However they are worded, all statements below give machine-learned estimates of the named method's results, not calculations or measurements. Some random noise has been added.

If estimated r2SCAN is used for a single Li interstitial at the junction of Os and Ge (110) (remark: an idealized interface), the resulting segregation energy (minimum dopant energy over interface sites minus its energy within the semiconductor) is about -0.7 eV.
Entry for an interstitial Ti atom at the buried interface of V3Si-covered SiGe (110) (remark: an idealized interface): estimated r2SCAN segregation energy = -2.3 eV.
As for one Se atom in place of a host Si atom at the buried interface of Be-covered Si (110) (remark: an idealized interface), the bulk-to-interface transfer energy (dopant energy at the best interface site minus that in the semiconductor) with estimated r2SCAN comes out at about -1.80 eV.
The estimated r2SCAN result for the interface segregation energy (lowest-energy interface site minus semiconductor bulk site) of the Bi_Ge substitutional defect sitting between the Ni2Ge film and the Ge (100) surface (remark: an idealized interface) is -1.10 eV.
Based on estimated r2SCAN, the segregation energy (best interface site versus semiconductor bulk, negative values favour pile-up) for Sb at a site normally held by Si at the interface of Ti on Si (110) (remark: an idealized interface) is estimated at -1.3 eV.
Modelling the Li_i defect at the junction of GdSi2 and Si (110) (remark: an idealized interface) with estimated r2SCAN, one finds that the interface segregation energy (lowest-energy interface site minus semiconductor bulk site) is -0.51 eV.
In the estimated r2SCAN description of amorphous Al0.8Y0.2O1.5 on Ge (100) with a substitutional N atom at the interface (remark: an idealized interface; a learned potential made the glass), the bulk-to-interface transfer energy (dopant energy at the best interface site minus that in the semiconductor) is -1.9 eV.
Entry for Zn on a host lattice site where Ta2AlC meets Si (100) (remark: an idealized interface): estimated r2SCAN solute segregation energy (energy with the dopant at its preferred interface site less that with it in the semiconductor) = -2.0 eV.
